Rough figures, taken from calculations and perturbed at random

Formula, Space group, System, Functional, Transition level above valence band (+2/+1) [eV]
α-Al2O3, R-3c, first-neighbour pair formed by the Hf_Al substitutional defect and the Ca_Al substitutional defect, approximate HSE06, 0.56